{"formula": "HfCu4Ag", "sg": "Pmmm", "xc": "ML-r2SCAN", "width of the photon-energy range with hyperbolic dispersion [eV]": 0.000}
{"formula": "Y2Pd4Zn3Ga", "sg": "P-4m2", "xc": "ML-r2SCAN", "width of the photon-energy range with hyperbolic dispersion [eV]": 0.000}
{"formula": "Y8Sn3Te5", "sg": "R-3m", "xc": "ML-r2SCAN+rVV10", "width of the photon-energy range with hyperbolic dispersion [eV]": 0.000}
{"formula": "Sc3RhGa3Ge2", "sg": "P-62m", "xc": "ML-r2SCAN", "width of the photon-energy range with hyperbolic dispersion [eV]": 0.000}
{"formula": "S5Ga6Al", "sg": "C2/m", "xc": "ML-r2SCAN", "width of the photon-energy range with hyperbolic dispersion [eV]": 0.042}
{"formula": "Mn6Al5Ag3Pt6", "sg": "P4/mmm", "xc": "ML-r2SCAN", "width of the photon-energy range with hyperbolic dispersion [eV]": 0.000}
{"formula": "Th2InGaSnPo", "sg": "Cmm2", "xc": "ML-r2SCAN", "width of the photon-energy range with hyperbolic dispersion [eV]": 0.000}
{"formula": "Sn6HgAsSe4O2", "sg": "I-4m2", "xc": "ML-r2SCAN+rVV10", "width of the photon-energy range with hyperbolic dispersion [eV]": 0.036}
{"formula": "CaPdZnGa", "sg": "R3m", "xc": "ML-r2SCAN", "width of the photon-energy range with hyperbolic dispersion [eV]": 0.000}
{"formula": "Ca5Mg4Ag", "sg": "C2/m", "xc": "ML-r2SCAN", "width of the photon-energy range with hyperbolic dispersion [eV]": 0.000}
{"formula": "Nb4IrFe3", "sg": "Pm", "xc": "ML-r2SCAN", "width of the photon-energy range with hyperbolic dispersion [eV]": 0.000}
{"formula": "Hf2Au9Ga", "sg": "P4/mmm", "xc": "ML-r2SCAN", "width of the photon-energy range with hyperbolic dispersion [eV]": 0.000}
{"formula": "Mg4Ru3Ge", "sg": "R-3m", "xc": "ML-r2SCAN", "width of the photon-energy range with hyperbolic dispersion [eV]": 0.000}
{"formula": "ordered Ca0.25Sr0.75Cu", "sg": "R3m", "xc": "ML-r2SCAN+rVV10", "width of the photon-energy range with hyperbolic dispersion [eV]": 0.000}
{"formula": "DyRuVO", "sg": "P4/nmm", "xc": "ML-r2SCAN", "width of the photon-energy range with hyperbolic dispersion [eV]": 0.133}
{"formula": "Au6Zn5Co", "sg": "Cmmm", "xc": "ML-r2SCAN", "width of the photon-energy range with hyperbolic dispersion [eV]": 0.000}